# Approximate values from a learned model for materials that may not exist (not simulated directly)

We ran ML-r²SCAN with HSE06 band edges on interstitial O in BVO (BiVO4) (Cmcm, no. 63) (remark: further charges may be stable) and found that its (+/0) CTL above the VBM is 0.97 eV.
When Zn2GaSn intermetallic (Fm-3m, no. 225) is calculated with ML-DFT-r2SCAN, the free-carrier plasma frequency is 9.77 eV.
We ran ML-r²SCAN+U on the lanthanum vanadium oxide La3VO6 (R-3, no. 148) (at 300 K) and found that its isotopically pure lattice thermal conductivity is 4.1 W m⁻¹ K⁻¹.
We ran ML-HSE06+SOC on the interface of InGaP (In fraction 0.5) with GeSn (Sn fraction 0.09375), pseudomorphic on Ge0.96875Sn0.03125(001) (remark: this method failed a lab check) and found that its conduction band offset ΔEc (positive if lower in In0.5Ga0.5P) is -0.28 eV.
When the interchange of one Bi atom and one Ga atom in bismuth gallium oxide BiGa3O6 (Cmc21, no. 36) (charge: 0) is calculated with ML-DFT-r2SCAN, the energy cost of swapping two nearby atoms is 1.59 eV.
When H-doped Al at 550 K is calculated with ML-DFT-r2SCAN, the grain-boundary segregation free energy ΔG_seg is -0.20 eV.
When the As2Se3(010) [P21/c]/HoAuSn(110) [F-43m] heterointerface is calculated with ML-r²SCAN+rVV10 with HSE06 band edges (remark: 4f levels left out), the valence band offset ΔEv (positive if lower in HoAuSn) is -1.11 eV.
When amorphous Ba66Sn27In7 oxide is calculated with ML-r²SCAN+rVV10 (remark: a learned potential made the glass), the Young modulus is 50.4 GPa.
We ran ML-DFT-r2SCAN on Au3N on amorphous ZrO2 (remark: a learned potential made the glass; this method failed a lab check) and found that its eWF is 4.63 eV.
We ran ML-r²SCAN+rVV10 on non-crystalline Al/Ba-doped SiO2 (10 cation % Al and 6 cation % Ba) (remark: a learned potential made the glass) and found that its energy of formation is -3.02 eV atom⁻¹.
When the Zn(10-10)–1L BiOI interface is calculated with ML-r²SCAN+rVV10 with HSE06 band edges (remark: this method failed a lab check), the n-type SBH is -0.32 eV.
We ran ML-r²SCAN+rVV10 on bilayer Ta2NiS4 (remark: this method failed a lab check) and found that its work of separation is 0.380 J m-2.
When the (10-10) surface of NbAg2 (P6222) is calculated with ML-DFT-r2SCAN, the work function φ is 4.37 eV.
When a neutral missing Y atom in gadolinium yttrium lutetium oxide Gd3Y12LuO24 (C2/c, no. 15) (Y-rich) is calculated with ML-DFT-r2SCAN, the formation energy E_f is 13.93 eV.
We ran ML-DFT-r2SCAN on CaTi2O5 (Pbam) and found that its isotropic average of the lattice thermal conductivity tensor at 300 K without isotopic disorder (phonon Boltzmann equation, r2SCAN meta-GGA) is 3.6 W m⁻¹ K⁻¹.
We ran ML-r²SCAN+rVV10 on non-crystalline germanium-sulfur (11 at.% Ge and 89 at.% S) (remark: a learned potential made the glass) and found that its density (d) is 2.23 g/cm³.